Estimates for ideal, clean interfaces

Within ML-predicted r2SCAN+rVV10, TaN(100) [Fm$\bar{3}$m] on top of Rb$_2$PtS$_2$(011) [Immm] (remark: this method failed a lab check: work of separation) is found to have a W$_{sep}$ of 0.7 J/m². Pmc21 InGaN2(100) [wurtzite (11-20)] on P-43m Cu3TaSe4(100) was studied in ML-predicted r2SCAN+rVV10, where its W$_{sep}$ equals 1.2 J/m². Within ML-predicted r2SCAN+rVV10, the Li(110)–lithiophosphate-structured Li$_3$PO$_4$(110) interface (remark: this method failed a lab check: a work of adhesion's change between two substrates) is found to have a W$_{sep}$ of 0.7 J/m². Within ML-predicted r2SCAN+rVV10, Fd-3m LaMg2(100) on P63/mmc Ru(10-10) is found to have a W$_{sep}$ of 3.5 J/m². P63/mmc Ru(10-11) on P-3m1 BaMg2Bi2(10-11) was studied in ML-predicted r2SCAN+rVV10 (remark: this method failed a lab check: work of separation), where its W$_{sep}$ equals 1.9 J/m². SrNbO$_3$(101) [Pnma] on top of Fe$_3$O$_4$(100) [Fd$\bar{3}$m] was studied in ML-predicted r2SCAN+rVV10, where its W$_{sep}$ equals 2.9 J/m². Within ML-predicted r2SCAN+rVV10, NbSe$_2$(0001) [P6$_3$/mmc] on top of W(100) [Pm$\bar{3}$n] is found to have a W$_{sep}$ of 2.3 J/m². Within ML-predicted r2SCAN+rVV10, NbN(10$\bar{1}$0) [P$\bar{6}$m2] on top of SmRh(111) [Pm$\bar{3}$m] is found to have a W$_{sep}$ of 2.6 J/m².